Estimated by a model fitted to DFT

## Pt$_3$Sn(111)/Mo$_2$B(101)
ML-predicted r2SCAN+rVV10 results
remark: this method has passed no lab check, and failed one on pairs that react
reversible work per unit area to separate the interface into two free surfaces: 3.9 J/m²

## Pbam Y4C5(110) on Im-3m K(111)
ML-predicted r2SCAN+rVV10 results
work per unit area to separate the interface into two free surfaces: 0.7 J/m²

## Pm-3m YPd$_3$(110) grown on Fm-3m Li$_2$S(110)
ML-predicted r2SCAN+rVV10 results
remark: this method failed a lab check: work of separation
work per unit area to separate the interface into two free surfaces: 1.6 J/m²

## P6$_3$/mmc Ti$_2$GaC(0001) grown on P6$_3$/mcm Ta$_5$N$_6$(0001)
ML-predicted r2SCAN+rVV10 results
work per unit area to separate the interface into two free surfaces: 2.7 J/m²

## P6$_3$/mmc CrSb(10-10) grown on P6/mmm CoSn(10-10)
ML-predicted r2SCAN+rVV10 results
work per unit area to separate the interface into two free surfaces: 3 J/m²

## Pmmn Cu$_3$Sn(001) grown on Pnma CaSnO$_3$(010)
ML-predicted r2SCAN+rVV10 results
remark: this method failed a lab check: work of separation
work per unit area to separate the interface into two free surfaces: 1 J/m²

## I4$_1$/amd ZrSiO$_4$(100) grown on F-43m BP(110)
ML-predicted r2SCAN+rVV10 results
work per unit area to separate the interface into two free surfaces: 0.6 J/m²

## Pnma TiSi(110) on F-43m InP(110)
ML-predicted r2SCAN+rVV10 results
remark: this method failed a lab check: work of separation
work per unit area to separate the interface into two free surfaces: 1.5 J/m²

## rhombohedral RbLaS₂(0001) with a tetragonal barium triselenide (001) overlayer
ML-predicted r2SCAN+rVV10 results
work per unit area to separate the interface into two free surfaces: 0.3 J/m²

## Im-3m Ta(110) on P63/mmc Cr2AlC(10-10)
ML-predicted r2SCAN+rVV10 results
work per unit area to separate the interface into two free surfaces: 3.5 J/m²

## Fd-3m ZrW2(110) on Fddd BaAu2P4(001)
ML-predicted r2SCAN+rVV10 results
remark: this method failed a lab check: work of separation
work per unit area to separate the interface into two free surfaces: 3.9 J/m²

## Pnnm Pd$_2$B(110) grown on F-43m GaAs(110)
ML-predicted r2SCAN+rVV10 results
remark: this method failed a lab check: work of separation
work per unit area to separate the interface into two free surfaces: 1.4 J/m²

## P-6m2 MoP(10-11) grown on R-3c Fe$_2$O$_3$(10-11)
ML-predicted r2SCAN+rVV10 results
remark: this method failed a lab check: work of separation
work per unit area to separate the interface into two free surfaces: 2.4 J/m²

## Fd-3m Y$_2$Ti$_2$O$_7$(100) grown on R-3m AgScO$_2$(01-12)
ML-predicted r2SCAN+rVV10 results
work per unit area to separate the interface into two free surfaces: 0.9 J/m²

## P4$_2$/mnm CoGa$_3$(001) grown on Im-3m V(100)
ML-predicted r2SCAN+rVV10 results
work per unit area to separate the interface into two free surfaces: 4 J/m²

## P4/mmm CoPt(001) grown on Pm-3m TiRe(110)
ML-predicted r2SCAN+rVV10 results
work per unit area to separate the interface into two free surfaces: 5.2 J/m²

## Pm-3m BaMoO3(110) on P6/mmm TaB2(0001)
ML-predicted r2SCAN+rVV10 results
work per unit area to separate the interface into two free surfaces: 2.5 J/m²

## P6$_3$/mmc Ta$_2$GaC(0001) grown on Pm-3m YbPd(111)
ML-predicted r2SCAN+rVV10 results
work per unit area to separate the interface into two free surfaces: 3.8 J/m²

## Pm-3m Fe$_4$N(110) grown on Pm-3m ErMg(100)
ML-predicted r2SCAN+rVV10 results
work per unit area to separate the interface into two free surfaces: 3.1 J/m²

## P6$_3$/mmc Hf(0001) grown on P-3m1 SrMg$_2$Bi$_2$(0001)
ML-predicted r2SCAN+rVV10 results
remark: this method failed a lab check: work of separation
work per unit area to separate the interface into two free surfaces: 1.7 J/m²

## P6$_2$22 NbGe$_2$(10-10) grown on Fm-3m BaTe(100)
ML-predicted r2SCAN+rVV10 results
remark: this method failed a lab check: work of separation
work per unit area to separate the interface into two free surfaces: 1 J/m²

## P-3m1 Ni$_2$In$_3$(01-11) grown on P4/nmm BaHI(001)
ML-predicted r2SCAN+rVV10 results
remark: this method failed a lab check: work of separation
work per unit area to separate the interface into two free surfaces: 0.3 J/m²

## Pm-3m ScPd3(100) on P63/mmc Ti2AlC(0001)
ML-predicted r2SCAN+rVV10 results
work per unit area to separate the interface into two free surfaces: 4.5 J/m²

## Ibam Ti$_6$Ge$_5$(110) grown on Pnnm OsAs$_2$(010)
ML-predicted r2SCAN+rVV10 results
remark: this method failed a lab check: work of separation
work per unit area to separate the interface into two free surfaces: 2.5 J/m²

## Cmcm ZrGe$_2$(001) grown on I4/mcm Ir$_3$Si(001)
ML-predicted r2SCAN+rVV10 results
work per unit area to separate the interface into two free surfaces: 4.1 J/m²

## Fm-3m CoSi$_2$(110) grown on Pm-3m ErMg(111)
ML-predicted r2SCAN+rVV10 results
work per unit area to separate the interface into two free surfaces: 3.3 J/m²

## Pm-3m NiAl(110) grown on P6$_3$/mmc MoSe$_2$(0001)
ML-predicted r2SCAN+rVV10 results
remark: this method failed a lab check: work of separation
work per unit area to separate the interface into two free surfaces: 0.6 J/m²

## Cmcm ScGe(001) on Pnma SrCaSi(001)
ML-predicted r2SCAN+rVV10 results
remark: this method failed a lab check: work of separation
work per unit area to separate the interface into two free surfaces: 1.2 J/m²

## I-42m V$_3$S(100) grown on P4$_2$/mnm IrO$_2$(100)
ML-predicted r2SCAN+rVV10 results
work per unit area to separate the interface into two free surfaces: 4.9 J/m²

## Fm-3m LaN(100) on Fm-3m ZrO2(110)
ML-predicted r2SCAN+rVV10 results
work per unit area to separate the interface into two free surfaces: 1.3 J/m²

## I4$_1$md NbP(001) grown on F-43m CuBr(110)
ML-predicted r2SCAN+rVV10 results
remark: this method failed a lab check: work of separation
work per unit area to separate the interface into two free surfaces: 2.1 J/m²

## R-3m RbHoO$_2$(10-14) grown on Ama2 Sr$_2$SnS$_4$(010)
ML-predicted r2SCAN+rVV10 results
work per unit area to separate the interface into two free surfaces: 0.8 J/m²